Estimates for ideal, clean interfaces

I41/amd Sn(110) on C2/m As2Te3(100); surrogate r2SCAN+rVV10 (remark: this method failed a lab check: work of separation); work of separation W_sep 0.41 J m⁻²
Cu (100) on a NbRuSb (110) substrate; surrogate r2SCAN+rVV10 (remark: this method failed a lab check: work of separation); work of separation W_sep 3.05 J m⁻²
Co2FeAl (111) on a LaB6 (111) substrate; surrogate r2SCAN+rVV10; work of separation W_sep 2.7 J m⁻²
C2/c Cu6Sn5(100) on R-3m HgIn(01-12); surrogate r2SCAN+rVV10; work of separation W_sep 1.37 J m⁻²
Pnma PtSi(100) on Fm-3m Ac(100); surrogate r2SCAN+rVV10; work of separation W_sep 2.76 J m⁻²
I4/mmm TaNi2(112) on P4/mmm CoPt(100); surrogate r2SCAN+rVV10; work of separation W_sep 4.98 J m⁻²
rock-salt NbN (100) on a MoSi2 (110) substrate; surrogate r2SCAN+rVV10; work of separation W_sep 2.63 J m⁻²
Ca (111)/Ti2N (101); surrogate r2SCAN+rVV10 (remark: this method has passed no lab check, and failed one on pairs that react); work of separation W_sep 1.76 J m⁻²